Machine-learning estimates for known or invented materials (not simulated directly)

* KZrPSe2S2 in P-1: ML-r²SCAN+SOC conduction-band spin splitting 0.0 meV
* CsNiNbS$_{4}$ in I4/mcm: ML-r²SCAN+SOC conduction-band spin splitting 0.0 meV
* α-Li$_{3}$N: ML-r²SCAN+SOC conduction-band spin splitting 0.0 meV
* C14H9ClF2O2S in P-1: ML-r²SCAN+SOC conduction-band spin splitting 0.0 meV
* Y$_{2}$BeNiO$_{6}$ in P2$_{1}$/c: ML-r²SCAN+SOC conduction-band spin splitting 0.0 meV
* MgZn3S4 in Cm: ML-r²SCAN+SOC conduction-band spin splitting 0.0 meV
* La4Bi2C3O15 in Cm: ML-r²SCAN+SOC conduction-band spin splitting 97.1 meV
* YAsOSe$_{2}$ in P4/nmm: ML-r²SCAN+SOC conduction-band spin splitting 0.0 meV
* RbZrSnF$_{7}$ in Pmna: ML-r²SCAN+SOC conduction-band spin splitting 0.0 meV
* LiTa(PO$_{4}$)$_{2}$ in C2/m: ML-r²SCAN+SOC conduction-band spin splitting 0.0 meV
* KZn2H5 in P4132: ML-r²SCAN+SOC conduction-band spin splitting 0.0 meV
* K$_{2}$PdTeS in P$\bar{1}$: ML-r²SCAN+SOC conduction-band spin splitting 0.0 meV
* C$_{12}$H$_{8}$CuIN$_{2}$ in P$\bar{1}$: ML-r²SCAN+SOC conduction-band spin splitting 0.0 meV
* NH$_{4}$SmHP$_{3}$O$_{10}$ in P$\bar{1}$: ML-r²SCAN+SOC conduction-band spin splitting 0.0 meV
* CaAu$_{2}$F$_{12}$ in P$\bar{4}$m2: ML-r²SCAN+SOC conduction-band spin splitting 0.0 meV
* Li$_{6}$TaSbO$_{8}$ in I4$_{1}$/amd: ML-r²SCAN+SOC conduction-band spin splitting 0.0 meV